Estimated by a model fitted to DFT

We ran ML-r²SCAN+rVV10 on BaAgSb (0001) (P63/mmc) on top of Ba3P2O8 (0001) (R-3m) and found that its work of separation is 0.65 J/m².
When Fd-3m YPt2(110) on P4/mbm Mo3B2(110) is calculated with ML-r²SCAN+rVV10, the work of separation is 4.06 J/m².
When I-42d AgAlS2(110) on P21/c NdPO4(010) is calculated with ML-r²SCAN+rVV10, the work of separation is 0.94 J/m².
We ran ML-r²SCAN+rVV10 on R-3m KErTe2(0001) on I4/mmm Ca4As2O(101) and found that its work of separation is 0.85 J/m².
We ran ML-r²SCAN+rVV10 on I4/mcm Ni2B(211) on P42/mnm TiO2(110) (remark: this method failed a lab check: work of separation) and found that its work of separation is 1.2 J/m².
We ran ML-r²SCAN+rVV10 on Pt (100) (Fm-3m) on top of Ir2Si (001) (Pnma) and found that its work of separation is 4.13 J/m².
We ran ML-r²SCAN+rVV10 on LaSn3 (110) (Pm-3m) on top of BaTiO3 (110) (P4mm) (remark: this method failed a lab check: work of separation) and found that its work of separation is 1.26 J/m².
We ran ML-r²SCAN+rVV10 on Na (110) (Im-3m) on top of WSe2 (0001) (P63/mmc) (remark: this method failed a lab check: work of separation) and found that its work of separation is 0.61 J/m².
We ran ML-r²SCAN+rVV10 on R-3m SrSn2As2(0001) on Cmcm ZrSi2(021) and found that its work of separation is 0.91 J/m².
When Al2O3 (100) (C2/m) on top of ZnAl2Se4 (100) (I-4) is calculated with ML-r²SCAN+rVV10, the work of separation is 0.2 J/m².
When MnPd (001) (P4/mmm) on top of LaSn3 (110) (Pm-3m) is calculated with ML-r²SCAN+rVV10, the work of separation is 2.49 J/m².
We ran ML-r²SCAN+rVV10 on Pm-3m PdCu3(110) on Pm-3n Nb3Ge(110) and found that its work of separation is 4.4 J/m².
We ran ML-r²SCAN+rVV10 on AcH2 (110) (Fm-3m) on top of Au (100) (Fm-3m) and found that its work of separation is 2.01 J/m².
We ran ML-r²SCAN+rVV10 on RhTe (10-11) (P63/mmc) on top of MoP2 (111) (Cmc21) and found that its work of separation is 2.18 J/m².
We ran ML-r²SCAN+rVV10 on Pm-3m NbRh3(100) on I4/mmm WSi2(001) and found that its work of separation is 5.15 J/m².
We ran ML-r²SCAN+rVV10 on Ta3AlC2 (0001) (P63/mmc) on top of AlGaN2 (110) (Pmc21) [wurtzite (10-10)] (remark: this method failed a lab check: work of separation) and found that its work of separation is 3.89 J/m².
We ran ML-r²SCAN+rVV10 on WC (11-20) (P-6m2) on top of NbIr (100) (P4/mmm) and found that its work of separation is 5.44 J/m².
When O-terminated PtCoO2 (01−11) (delafossite type) covered by Zr (0001) is calculated with ML-r²SCAN+rVV10 (remark: this method has passed no lab check, and failed one on pairs that react), the work of separation is 4.93 J/m².
When PbO (001) (litharge type) covered by Cd (0001) is calculated with ML-r²SCAN+rVV10 (remark: this method failed a lab check: a work of adhesion's change between two substrates), the work of separation is 0.42 J/m².
When YNbO4 (010) (C2/c) on top of TiS3 (001) (P21/m) is calculated with ML-r²SCAN+rVV10, the work of separation is 0.32 J/m².
When Fd-3m LaPt2(111) on Fm-3m BaO(100) is calculated with ML-r²SCAN+rVV10 (remark: this method failed a lab check: work of separation), the work of separation is 1.01 J/m².
When B-terminated AlB2 (0001) (aluminium diboride type) covered by Fe (110) is calculated with ML-r²SCAN+rVV10 (remark: this method has passed no lab check, and failed one on pairs that react), the work of separation is 4.35 J/m².
When Pd3P2S8 (0001) (P-3m1) on top of CaZn2P2 (0001) (P-3m1) is calculated with ML-r²SCAN+rVV10, the work of separation is 0.17 J/m².
When HfH2 (101) (I4/mmm) on top of Ti2GaN (0001) (P63/mmc) is calculated with ML-r²SCAN+rVV10, the work of separation is 3.46 J/m².